crystal & symmetry & method & remark & result \\
\hline
CaLa$_2$Pt$_4$Sn$_3$ & P-4m2, #115 & ML-r2SCAN & - & predicted band gap with spin-orbit coupling 0.00 eV \\
ZrIrSn2 & P4/mmm & ML-r2SCAN & - & states at Fermi level with spin-orbit coupling 0.506 per eV per atom \\
As$_3$Bi$_3$Mg$_2$Y$_{11}$ & P-4m2, #115 & ML-HSE06 & - & predicted band gap with spin-orbit coupling 0.00 eV \\
C$_2$FeSi$_{12}$ & Imma, #74 & ML-r2SCAN & - & lowest plasma frequency 0.59 eV \\
AuBiP & Cmcm, #63 & ML-r²SCAN+rVV10 & - & reflectance (550 nm) 64.4 % \\
GaMn$_8$Sn$_2$ & Immm, #71 & ML-r2SCAN & - & reflectance (633 nm) 52.2 % \\
Al$_3$Ga$_3$O$_{18}$STe$_2$ & P-31c, #163 & ML-r2SCAN & - & strongest infrared line's intensity 4796 km/mol \\
C$_4$H$_5$YBrN$_2$O$_3$ & P2$_1$/c, #14 & ML-r²SCAN+rVV10 shifted to the HSE06 gap & - & onset of direct absorption at 10 per μm 4.72 eV \\
La5KSe8 & I-4 & ML-r²SCAN+rVV10 & - & vibrational free energy (298 K) -46 meV/atom \\
Ru(0001)–N-terminated Ta$_2$N(11−21) interface & - & ML-r²SCAN+rVV10 & this method failed a lab check & work of adhesion (at most twice the metal's surface energy) 3.55 J/m² \\
YCo2P3 & P21 & ML-r²SCAN+rVV10 & - & lead of parallel spins over the best other order 3 meV per magnetic atom \\
In$_3$Rh$_4$Sn & I4/mmm, #139 & ML-r2SCAN & - & width of hyperbolic range 0.000 eV \\
Co$_2$GaHf & P4/mmm, #123 & ML-r2SCAN & - & unscreened plasma energy of free electrons 3.88 eV \\
Cr$_2$PSe & P-6m2, #187 & ML-r2SCAN & - & spin polarisation at Fermi level 92 % \\
HfRuSi & Pnma, #62 & ML-r2SCAN & - & width of hyperbolic range 0.000 eV \\
GaN$_2$PtSr$_2$ & Pmmm, #47 & ML-r2SCAN & - & elastic constant (C33) 157 GPa \\